## film of NaCl (100) [Fm3̄m] on AgGaS₂ (101) [I4̄2d]
ML-r2SCAN+rVV10 results
remark: this method failed a lab check
work of separation: 0.25 J/m²

## Ba2Be4NiRh2 in Ibam, (150) surface
ML-DFT-r2SCAN results
vacuum work function: 2.72 eV

## YAl₂V₂ in P4/nmm, #129
ML-DFT-r2SCAN results
estimated band gap: 0.00 eV

## film of PtCoO₂ (0001) [R3̄m] on Ta₃AlC₂ (0001) [P6₃/mmc]
ML-r2SCAN+rVV10 results
remark: this method failed a lab check
work of separation: 6.96 J/m²